Estimated by a model fitted to DFT

| crystal | functional | remark | work of separation [J/m²] |
|---|---|---|---|
| orthorhombic Nb5B6 (010) on a zircon-type HfSiO4 (101) substrate | surrogate r2SCAN+rVV10 | this method failed a lab check: work of separation | 2.3 |
| cubic YPd3 (100) on a cubic GaAs (110) substrate | surrogate r2SCAN+rVV10 | this method failed a lab check: work of separation | 2.2 |
| RuAl (110) in contact with TiSi-terminated Ti5Si3 (10−11) (Mn5Si3 type) | surrogate r2SCAN+rVV10 | this method has passed no lab check, and failed one on pairs that react | 3.7 |
| P-3m1 Sb2Te(0001) on R-3m CaUO4(01-12) | surrogate r2SCAN+rVV10 | this method failed a lab check: work of separation | 0.4 |
| Pnma ThS2(001) on I4/mmm Ba2PbO4(001) | surrogate r2SCAN+rVV10 | - | 1.6 |
| Cmcm HfSi2(021) on Pm-3m KTaO3(110) | surrogate r2SCAN+rVV10 | this method failed a lab check: work of separation | 1.1 |
| cubic MgS (100) on a trigonal CaO2H2 (0001) substrate | surrogate r2SCAN+rVV10 | - | 0.3 |
| TiSi2 (010) [Cmcm] on a rhombohedral GaF3 (01-12) substrate | surrogate r2SCAN+rVV10 | this method failed a lab check: work of separation | 1.5 |
| CuPd (110) in contact with PbWO4 (001) (scheelite type) | surrogate r2SCAN+rVV10 | this method failed a lab check: a work of adhesion's change between two substrates | 0.9 |
| α-Pt2Si (100) on a cubic ScPt3 (100) substrate | surrogate r2SCAN+rVV10 | - | 3.7 |
| cubic GaSb (110) on an antiperovskite Sr3BiN (110) substrate | surrogate r2SCAN+rVV10 | - | 0.7 |
| hexagonal Sc5Ge3 (10-10) on a perovskite KMgH3 (110) substrate | surrogate r2SCAN+rVV10 | this method failed a lab check: work of separation | 1.8 |
| I41/amd Sn(100) on Pmc21 InGaN2(010) [wurtzite (10-10)] | surrogate r2SCAN+rVV10 | this method failed a lab check: work of separation | 1.8 |
| oP10-CrB4 (101) on a tetragonal InGaP2 (100) [zincblende (110)] substrate | surrogate r2SCAN+rVV10 | this method failed a lab check: work of separation | 1.6 |
| Os (0001) in contact with NaF (110) (rock salt type) | surrogate r2SCAN+rVV10 | this method failed a lab check: a work of adhesion's change between two substrates | 0.6 |
| α-Pt2Si (100) on an orthorhombic InS (010) substrate | surrogate r2SCAN+rVV10 | this method failed a lab check: work of separation | 1.5 |
| F-43m SiC(100) on P63mc CdS(11-20) | surrogate r2SCAN+rVV10 | - | 2 |
| Pd (111) in contact with YTaO4 (010) (M′-fergusonite type) | surrogate r2SCAN+rVV10 | this method failed a lab check: a work of adhesion's change between two substrates | 0.8 |
| pyrite-type PdSb2 (111) on a cubic MgPd (110) substrate | surrogate r2SCAN+rVV10 | - | 2 |
| B2 ErMg (110) on a bcc Na (100) substrate | surrogate r2SCAN+rVV10 | - | 0.8 |
| orthorhombic CuTe (001) on an orthorhombic Ni3B (010) substrate | surrogate r2SCAN+rVV10 | - | 1.8 |
| cubic HfB12 (111) on a TiSi2-type RuAl2 (001) substrate | surrogate r2SCAN+rVV10 | this method failed a lab check: work of separation | 4.3 |
| monoclinic Ga4GeO8 (20-1) on a rhombohedral Ba2PCl (01-12) substrate | surrogate r2SCAN+rVV10 | - | 0.8 |
| P63/mmc Mg(10-11) on Pm-3m CuAu3(100) | surrogate r2SCAN+rVV10 | - | 2.8 |